Estimates, from a fitted model

For each compound: ML-estimated highest phonon frequency [cm⁻¹]; ML-estimated heat of formation [eV atom⁻¹]; ML-estimated average atomic volume [Å³]; ML-estimated Hill shear modulus [GPa]
Ta1.98Mn4Nb0.02O9 [P-3c1]: 793 -2.6 11.67 59
LiHoSiO4 [Pnma]: 983 -3.4 11.75 60
CaCoO<sub>3</sub>: 623 -2.0 10.41 73
Ca<sub>4</sub>OBr<sub>6</sub>: 369 -2.5 26.7 14
Rb<sub>2</sub>AgBiBr<sub>6</sub>: 179 -1.2 35.2 8
F<sub>2</sub>: 1108 -0.22 15.15 3.5
LaSbTe<sub>2</sub>O: 397 -1.6 27.0 22
LaIr: 160 -0.65 23.4 25
NiC<sub>2</sub>Au: 1358 0.34 11.66 58
BaGe7P10: 421 -0.23 21.8 33
platinum(II) fluoride: 466 -1.2 13.64 24
Mg<sub>2</sub>InSbO<sub>6</sub>: 708 -2.3 11.11 80
Sr<sub>2</sub>CeRuO<sub>6</sub>: 734 -2.8 13.96 53
Y3Sc2As3S15: 437 -1.3 22.6 21
Ba2Li3O5: 710 -2.2 13.30 38
ZrSnTe<sub>4</sub>O<sub>12</sub>: 839 -1.7 15.15 29
orthorhombic Sr<sub>2</sub>Pd<sub>7</sub>P<sub>4</sub> [Pmn2<sub>1</sub>]: 355 -0.8 17.09 44
CsBaI<sub>3</sub>: 105 -2.0 48.2 6.8
Al<sub>0.86</sub>B<sub>0.14</sub>N: 970 -1.5 10.05 130
Ta<sub>3</sub>AlO<sub>2</sub>: 566 -1.5 13.31 100
Na<sub>5</sub>GaO<sub>3.4</sub>S<sub>0.6</sub>: 650 -1.8 15.75 23
KNOSi: 1107 -2.0 13.78 47
YMg2Ir2: 317 -0.53 19.38 36
Si<sub>0.95</sub>Tl<sub>0.05</sub>: 528 0.03 20.6 50